Rough figures, taken from calculations and perturbed at random

approximate HSE06 hybrid DFT predicts that the C-P pair (C_N–P_Si) in Si₂N₂O (disilicon dinitride oxide) (space group No. 36) has a (0/2-) transition level below the conduction band of 0.78 eV.

approximate HSE06 hybrid DFT gives Mg on C's site next to interstitial H in C (space group Fd-3m) a pair binding energy (isolated defects minus complex) for (Mg_C-Hᵢ)⁺ from Mg_C⁰ + Hᵢ⁺ of 3.02 eV.

approximate HSE06 hybrid DFT gives the S-vacancy pair (S_C–Vac_Si) in 4H-carborundum (remark: S_C–v_Si can rearrange into a lower defect; v_Si can rearrange into a lower defect) a pair binding energy (isolated defects minus complex) for neutral defects of 6.54 eV.

approximate HSE06 hybrid DFT predicts that Ba on Hf's site next to Ba on Hf's site in monoclinic HfO2 (space group P21/c) (remark: Ba_Hf–Ba_Hf(-2) has rearranged away from the named sites) has a (0/2-) transition level above the valence band of 1.74 eV.